Estimated by a model fitted to DFT

At the ML-estimated DFT-r2SCAN level, As migration by the vacancy mechanism in GaP (space group F-43m) (zinc-blende, on P's site, paired with a vacancy of P, charge -1) shows a migration barrier of 2.75 eV. According to surrogate DFT-r2SCAN, Ba migration by the interstitial mechanism in Y2O3 (space group Ia-3) (bixbyite, charge +2) has a migration barrier of 1.81 eV. According to estimated DFT-r2SCAN, diffusion of interstitial B in α-quartz GeO2 (-1 charge state) has a migration barrier of 2.18 eV. At the ML-DFT-r2SCAN level, diffusion of interstitial Ba in α-quartz SiO2 (+2 charge state) shows a migration barrier of 0.46 eV. At the ML-predicted DFT-HSE06 level, diffusion of interstitial Hf in fluorite-type CaF2 (+4 charge state) shows a migration barrier of 3.06 eV. At the estimated DFT-r2SCAN level, Sb migration by the interstitial mechanism in BAs (space group F-43m) (zinc-blende, charge 0) shows a migration barrier of 1.36 eV. At the ML-estimated DFT-r2SCAN level, the Lu–vacancy pair moving on the Al sublattice in corundum Al2O3 (-3 charge state) shows a migration barrier of 2.56 eV. At the ML-DFT-HSE06 level, diffusion of interstitial Mn in 4H-SiC (+2 charge state) shows a migration barrier of 2.89 eV. At the ML-predicted DFT-r2SCAN level, diffusion of interstitial Y in monoclinic ZrO2 (+3 charge state) shows a migration barrier of 2.15 eV. At the ML-predicted DFT-r2SCAN level, the Ag–vacancy pair moving on the Pt sublattice in fcc Pt shows a migration barrier of 1.48 eV. At the estimated DFT-r2SCAN level, the Y–vacancy pair moving on the W sublattice in bcc W shows a migration barrier of 2.11 eV. At the ML-predicted DFT-r2SCAN level, diffusion of interstitial W in β-Ga2O3 (+1 charge state) shows a migration barrier of 0.98 eV. According to surrogate DFT-r2SCAN, diffusion of interstitial Sn in ordered zinc-blende Si0.5Ge0.5 (+1 charge state) has a migration barrier of 1.25 eV. According to estimated DFT-HSE06, diffusion of interstitial Sb in orthorhombic YF3 (+1 charge state) has a migration barrier of 0.9 eV. At the ML-estimated DFT-r2SCAN level, the Cu–vacancy pair moving on the Zn sublattice in zinc-blende ZnSe (-1 charge state) shows a migration barrier of 1.38 eV. According to ML-DFT-r2SCAN, diffusion of interstitial B in zinc-blende CdTe (-1 charge state) has a migration barrier of 0.76 eV.